# Machine-learning estimates for known or invented materials

ML-r2SCAN predicts that AlAs(001) with a CuGa2 overlayer has an interface energy of 0.76 J/m².

ML-r2SCAN predicts that crystalline PtRe on top of HfO2 (remark: a learned potential made the glass) has a unrelaxed work of separation of 2.12 J/m².

ML-r2SCAN+U gives the (110) face of tetragonal FeHfTaO6 (space group #102) (from the bulk band edges) an ionization potential of 7.80 eV.

ML-DD-RSH-CAM gives a Te antisite on the O site in tetragonal Cd5OTe4 (space group #119) (remark: further charges may be stable) a transition level above valence band (+1/0) of 0.21 eV.

ML-r2SCAN gives monoclinic Zr9V6C14 (space group #12) a bulk modulus of 228 GPa.

ML-HSE06 gives Hf9GaCu2Ge3S12 (space group Amm2) an estimated band gap of 0.00 eV.

ML-r2SCAN with HSE06 band edges predicts that Zr on Ti's site in Mg2Ti5B2O15 (space group P-1) (in the growth that favours it most) (remark: further charges may be stable) has a formation energy with Fermi level in mid gap of 0.45 eV.

ML-r2SCAN+rVV10 gives monoclinic As2ZnSnO4 (space group #7) an energy of formation of -1.28 eV per atom.

ML-r2SCAN gives OsRe on amorphous Al2O3 (remark: a learned potential made the glass) a unrelaxed work of separation of 1.93 J/m².

ML-r2SCAN gives RbBaNbO4 (space group P21/c) an energy of formation of -2.86 eV per atom.

an ML model of a dielectric-dependent hybrid + SOC predicts that KTa0.5Nb0.5O3/Ba0.5Sr0.5HfO3 on SrSnO3(001) (remark: this method failed a lab check) has an electron barrier from the first layer into the second of 2.42 eV.

ML-r2SCAN+rVV10 gives SrZnBr4 (space group I41/a) a mean electron mass of 0.35 electron masses.

ML-HSE06 + SOC predicts that the junction between InP and Al0.375Ga0.625As0.375Sb0.625, (110) orientation, at the in-plane lattice constant of InP (remark: this method failed a lab check) has an electron barrier from the first layer into the second of 0.57 eV.

ML-r2SCAN predicts that melt-quenched amorphous (La2O3)0.712(ZrO2)0.198(Ta2O5)0.09 (remark: a learned potential made the glass) has a static dielectric constant of 26.0.

ML-HSE06 gives glaserite-type K3ErV2O8 (space group #164) an electronic permittivity of 3.03.

ML-r2SCAN predicts that monoclinic Ga3Ge2P2 (space group #8) has an energy of formation of -0.25 eV per atom.

ML-r2SCAN with HSE06 band edges predicts that an O self-interstitial in orthorhombic YAlO3 (space group #74) (in the growth that favours it most) (remark: further charges may be stable) has a formation energy with Fermi level in mid gap of 3.16 eV.

ML-r2SCAN gives orthorhombic MnCuP2O7 (space group #63) an estimated band gap of 0.66 eV.

an ML model of a dielectric-dependent hybrid + SOC gives the junction between β-Ga2O3 and β-Al1.25In0.5Ga0.25O3, (010) orientation, at the in-plane lattice constant of β-Al0.5In0.5GaO3 (remark: this method failed a lab check) an electron barrier from the first layer into the second of 0.48 eV.

ML-r2SCAN predicts that the (113) face of tetragonal VNi6Si (space group #123) has a surface energy of 2.39 J/m².

ML-r2SCAN predicts that orthorhombic Sr3ReN4 (space group #42) has a shear modulus of 36.9 GPa.

ML-r2SCAN+U predicts that rhombohedral Pb2FeNbO6 (space group #146) has a mean electron mass of 9.7 electron masses.

ML-r2SCAN predicts that a-SiO2/a-HfO2 (oxide layer: 75% Al + 25% Ti) (remark: a learned potential made the glass; this method failed a lab check; the HfO2 is largely crystalline) has a threshold shift of 0.170 V.

ML-r2SCAN+rVV10 gives single-layer WSi2N4/Pt(111) a unrelaxed work of separation of 0.56 J/m².